Surrogate-model predictions

ML-estimated HSE06 run on crystalline InGaZnO4, with Ga and Zn ordered in rows, Ge in place of one In atom paired with a Sn_In substitution finished: E_B (neutral) = -0.39 eV
surrogate HSE06 run on 2H-WSe2, complex of Mg replacing a W atom and Nb replacing a W atom finished: association energy for Mg_W(0) + Nb_W(-1) + h⁺ → Mg_W–Nb_W(0) = 0.48 eV
estimated HSE06 run on zinc-blende GaAs, interstitial H atom with a single Cr interstitial as its nearest neighbour finished: binding energy (positive if they attract) (Cr_i(0) + H_i(+1) → Cr_i–H_i(+1)) = 1.06 eV
ML-estimated HSE06 run on HfZrO4 (space group Pc), Be at a Hf site next to the Hf vacancy, an ordered alloy finished: pair binding energy at total charge -4 = 0.53 eV